# Approximate values from a learned model for known or invented materials (not calculations)

We ran ML-r2SCAN+rVV10 on monoclinic H12IrC20Se4N18 [P2, no. 3] and found that its cohesive energy with spin-orbit coupling is 4.96 eV/atom.
We ran ML-DFT-r2SCAN on tetragonal Ca6YIn15Cu16Si [P4/mmm, no. 123] and found that its daylight through a 10 nm film is 31.1 %.
We ran ML-DFT-r2SCAN on orthorhombic Hf2Sc2Ti intermetallic [Cmmm, no. 65] and found that its resistivity times mean free path is 15.7 ×10⁻¹⁶ Ω m².
We ran ML-DFT-PBEsol on hexagonal zirconium cobalt carbide (Zr3CoC2) [P63/mmc, no. 194] and found that its Young's modulus is 220 GPa.
We ran ML-r2SCAN+U on orthorhombic gadolinium zinc oxide (Gd2Zn2O5) [C2221, no. 20] (at 300 K) and found that its lattice thermal conductivity (c) is 3.12 W/(m K).
We ran ML-r2SCAN+D4 on trigonal IrCuZn4 intermetallic [P-3m1, no. 164] and found that its states at Fermi level is 0.295 per eV per atom.
We ran ML-r2SCAN+U shifted to the HSE06 gap on monoclinic Li2VOF4 [Cc, no. 9] and found that its birefringence at 589 nm is 0.244.
We ran ML-r2SCAN+rVV10 on Ta2AlC(0001) (P63/mmc) on a SiGe(110) (F-43m) substrate and found that its shortest distance across is 2.54 Å.